Surrogate-model predictions

fluorite CaF2, first-neighbour pair formed by Ta occupying one Ca site and Al substituting for Ca
functional: ML-HSE06
binding energy for all-neutral constituents: 1.16 eV

wurtzite AlN (P63mc), beryllium in place of one aluminum atom paired with interstitial chlorine
functional: ML-estimated HSE06
E_B (neutral): 3.95 eV